Machine-learning estimates for known or invented materials (not calculations):

Within ML-r2SCAN+rVV10 with HSE06 band edges, Mg on La's site in LaAsO4 (I41/acd) (remark: further charges may be stable) is found to have a (0/1-) CTL above the VBM of 1.52 eV.
Ti4FeN3 (#221) was studied in ML-DFT (r2SCAN), where its room-temperature resistivity equals 34.4 uOhm cm.
The (101) surface of SmSeF (P4/nmm) was studied in ML-DFT (r2SCAN), where its E_surf equals 0.77 J/m^2.
Within ML-r2SCAN+rVV10 with HSE06 band edges, SnF4 (001) (I4/mmm) on top of InS (101) (Pnnm) is found to have a VBO (film relative to the substrate) of -5.21 eV.